ML-r2SCAN meta-GGA predicts that Ca₆RuAu₂Pd (R3) has a C12 of 31 GPa.
ML-r2SCAN meta-GGA predicts that PtIn₂ (Fm3̄m) has a C12 of 86 GPa.
ML-r2SCAN meta-GGA gives WPt₆Cu (P4/mmm) a C12 of 218 GPa.
ML-r2SCAN meta-GGA gives CuZn2Pt (Cmcm) a C12 of 127 GPa.
ML-r2SCAN meta-GGA gives Ga2(B3S7)(SH) (Pnma) a C12 of 13 GPa.
ML-r2SCAN meta-GGA predicts that Gd₂V₃Ge (P6₃/mmc) has a C12 of 55 GPa.
ML-r2SCAN+U predicts that Tl₂V₃O₉ (P2₁) has a C12 of 27 GPa.
ML-r2SCAN meta-GGA predicts that BaMn₂CoAs₈ (P3̄) has a C12 of 24 GPa.
ML-r2SCAN meta-GGA predicts that Mg2FeAlO6 (R3) has a C12 of 129 GPa.
ML-r2SCAN meta-GGA predicts that Ta₂C₂Te (R3̄) has a C12 of 86 GPa.
ML-r2SCAN meta-GGA predicts that Ba6Tb2PrGa4Pt8 (Cmmm) has a C12 of 38 GPa.
ML-r2SCAN meta-GGA gives Ca₂Pd₄ZnAu₃ (P4̄m2) a C12 of 82 GPa.
ML-r2SCAN meta-GGA gives U2MnGa8 (P4/mmm) a C12 of 33 GPa.
ML-r2SCAN meta-GGA gives Pd₅MgP (P4/mmm) a C12 of 149 GPa.
ML-r2SCAN meta-GGA gives AuRe(SeO4)2 (P21/m) a C12 of 14 GPa.
ML-r2SCAN meta-GGA gives KNa3Mn4O16 (Pnma) a C12 of 15 GPa.
ML-r2SCAN meta-GGA predicts that Ca₅Ga₂P₆ (Pbam) has a C12 of 33 GPa.
ML-r2SCAN meta-GGA predicts that NiSc2Al4 (R-3m) has a C12 of 55 GPa.
ML-r2SCAN meta-GGA gives SrPd4Ge (Cmmm) a C12 of 83 GPa.
ML-r2SCAN meta-GGA gives CaLa2Ga3 (P4/mmm) a C12 of 38 GPa.
ML-r2SCAN meta-GGA gives Sr₂Pd₃Ca (R3̄m) a C12 of 39 GPa.
ML-r2SCAN+rVV10 gives C₁₀H₁₆Li₄Br₂O₁₀ (Cc) a C12 of 15 GPa.
ML-r2SCAN meta-GGA gives Y₄In₃SiAs₂S₅ (Cmmm) a C12 of 29 GPa.
ML-r2SCAN meta-GGA gives LiPoO(AsO4) (Pnma) a C12 of 34 GPa.
ML-r2SCAN meta-GGA gives Bi₂ZnAu₃O₄ (P4̄m2) a C12 of 78 GPa.
ML-r2SCAN meta-GGA gives ScGaS₂ (R3̄m) a C12 of 26 GPa.
ML-r2SCAN+rVV10 gives Sr₃SbAs₂ (P6̄2m) a C12 of 29 GPa.
ML-r2SCAN meta-GGA predicts that BiInS₂ (R3m) has a C12 of 22 GPa.
ML-r2SCAN meta-GGA gives Pd2CuAu3 (Cmmm) a C12 of 140 GPa.
ML-r2SCAN meta-GGA predicts that Ba₅Hg₃O (P4/nmm) has a C12 of 19 GPa.
ML-r2SCAN meta-GGA predicts that YPt₇Si₂ (P1̄) has a C12 of 167 GPa.
ML-r2SCAN meta-GGA predicts that Y2Mg3Co2 (Cmmm) has a C12 of 35 GPa.